Estimates from a network trained on simulations for real and hypothetical materials

Zn3BeS4 [I-42m], point defect In_Zn by ML-r²SCAN with HSE06 band edges (remark: further charges may be stable) -> ε(+/0) − Ev 3.27 eV
SrCa3Ge2 [Pmc21], N on Ge's site by ML-r²SCAN with HSE06 band edges (remark: further charges may be stable) -> ε(+/0) − Ev 0.53 eV
ZnV2O6 [C2/m], point defect H_i by ML-r²SCAN with HSE06 band edges (remark: further charges may be stable) -> ε(+/0) − Ev 2.43 eV
ScWN3 [R3c], Si on N's site by ML-HSE06 (remark: further charges may be stable) -> ε(+/0) − Ev 2.24 eV
NaZnP [P4/nmm], Sc on Zn's site by ML-HSE06 (remark: further charges may be stable) -> ε(+/0) − Ev 1.48 eV
MgAl4Cd3As4S4 [P2/m], point defect Al_Mg by ML-r²SCAN with HSE06 band edges (remark: further charges may be stable) -> ε(+/0) − Ev 1.98 eV
MgHgCd2S4 [I-42m], Al on Mg's site by ML-r²SCAN+rVV10 with HSE06 band edges (remark: further charges may be stable) -> ε(+/0) − Ev 2.17 eV
Ti2CdIn2B2O11 [P-3m1], point defect Mg_In by ML-r²SCAN with HSE06 band edges (remark: further charges may be stable) -> ε(+/0) − Ev 0.47 eV
Pb2HfZrO6 [R3], interstitial H by ML-r²SCAN with HSE06 band edges (remark: further charges may be stable) -> ε(+/0) − Ev 3.30 eV
C15H14INO [P21], P on C's site by ML-r²SCAN+rVV10 with HSE06 band edges (remark: further charges may be stable) -> ε(+/0) − Ev 1.22 eV
Sb4ON6 [Pnnm], interstitial N by ML-DD-RSH-CAM (remark: further charges may be stable) -> ε(+/0) − Ev 1.35 eV
LiGaS2 [Pna21], point defect Si_Ga by ML-r²SCAN with HSE06 band edges (remark: further charges may be stable) -> ε(+/0) − Ev 3.39 eV
Sr4Nb2O9 [P63/m], point defect Nb_Sr by ML-r²SCAN with HSE06 band edges (remark: further charges may be stable) -> ε(+/0) − Ev 4.09 eV
Y12Si5S28 [P3], point defect Y_S by ML-HSE06 (remark: further charges may be stable) -> ε(+/0) − Ev 2.42 eV
KBaYS3 [C2/m], point defect Y_K by ML-HSE06 (remark: further charges may be stable) -> ε(+/0) − Ev 3.10 eV
BaPt2Se3 [P41212], point defect V_Se by ML-r²SCAN with HSE06 band edges (remark: further charges may be stable) -> ε(+/0) − Ev 0.29 eV